Ca₅Lu₂O₈ [Immm] was studied in ML-GW (G0W0@r²SCAN), where its predicted bandgap energy equals 5.92 eV.
Na₃Li₃HfMg₇P₈ [F4̄3m] was studied in ML-HSE06, where its predicted bandgap energy equals 2.19 eV.
SbNpO₄ [R3̄m] was studied in ML-HSE06, where its predicted bandgap energy equals 1.43 eV.
SnO(SeO₄) [C2/c] was studied in ML-HSE06, where its predicted bandgap energy equals 3.84 eV.
CsKTeCl2F4 [P-1] was studied in ML-HSE06, where its predicted bandgap energy equals 5.14 eV.
CaMgInSiP [P3m1] was studied in ML-HSE06, where its predicted bandgap energy equals 0.78 eV.
Within ML-HSE06, Li2PuNbHgO8 [Immm] is found to have a predicted bandgap energy of 2.70 eV.
Within ML-HSE06, SrLuIO6 [P-31c] is found to have a predicted bandgap energy of 4.54 eV.